At the ML model of a learned potential level, non-crystalline Mg0.57Al0.24Ti0.1Si0.09O1.31 shows a mass density of 3.0 g/cc.

At the ML model of a learned potential level, non-crystalline Al0.62Si0.2Y0.18O1.6 shows a mass density of 3.2 g/cc.

At the ML model of a learned potential level, amorphous As52Se48 shows a mass density of 4.3 g/cc.

At the ML model of a learned potential level, non-crystalline Si0.45Sc0.42Y0.09Sr0.04O1.7 shows a mass density of 3.3 g/cc.

At the ML model of a learned potential level, non-crystalline S0.58Sb0.25As0.17 shows a mass density of 3.7 g/cc.

At the ML model of a learned potential level, non-crystalline Si0.41Ta0.26Y0.24La0.09O1.97 shows a mass density of 4.9 g/cc.

According to an ML model of a learned potential, non-crystalline Se0.62Sb0.22As0.16 has a mass density of 4.8 g/cc.

According to an ML model of a learned potential, non-crystalline Se0.42Si0.4S0.11Ga0.07 has a mass density of 3.2 g/cc.

According to an ML model of a learned potential, amorphous Si75Al20Sr5 oxide has a mass density of 2.4 g/cc.

According to an ML model of a learned potential, non-crystalline Sb0.38Se0.3Te0.23As0.09 has a mass density of 5.5 g/cc.

According to an ML model of a learned potential, non-crystalline Si0.61Sr0.31Sc0.08O1.65 has a mass density of 3.1 g/cc.

At the ML model of a learned potential level, non-crystalline Si0.38Al0.32La0.3O1.69 shows a mass density of 3.8 g/cc.

At the ML model of a learned potential level, non-crystalline Si0.58Ta0.29Sc0.13O2.08 shows a mass density of 3.8 g/cc.

According to an ML model of a learned potential, non-crystalline Te0.67Sb0.16S0.11Ge0.06 has a mass density of 5.5 g/cc.

At the ML model of a learned potential level, amorphous As27Ge18Si10S41Te4 shows a mass density of 3.2 g/cc.

According to an ML model of a learned potential, non-crystalline Mg0.49Si0.34Sc0.17O1.42 has a mass density of 2.9 g/cc.

According to an ML model of a learned potential, amorphous Mg42Ti33Sb25 oxide has a mass density of 4.1 g/cc.

According to an ML model of a learned potential, amorphous As48Ge10S23Te19 has a mass density of 4.3 g/cc.

At the ML model of a learned potential level, amorphous Sb8Si6Se65S21 shows a mass density of 3.7 g/cc.

At the ML model of a learned potential level, non-crystalline Si0.74Ta0.19Sc0.07O2.06 shows a mass density of 3.2 g/cc.

According to an ML model of a learned potential, amorphous Sb61La24Sr10Ta5 oxide has a mass density of 5.1 g/cc.

At the ML model of a learned potential level, non-crystalline S0.33As0.29Si0.24Ga0.14 shows a mass density of 3.3 g/cc.

At the ML model of a learned potential level, non-crystalline Si0.51Ta0.36Ti0.13O2.18 shows a mass density of 4.0 g/cc.

At the ML model of a learned potential level, amorphous Sc60Ta23Si17 oxide shows a mass density of 4.7 g/cc.